Estimated by a model fitted to DFT

We ran estimated HSE on a N–Re defect pair (N_C–Re_Si) in beta-SiC (remark: shallow levels aren't counted) and found that its transition level ε(+/0) measured from the VBM is 1.88 eV.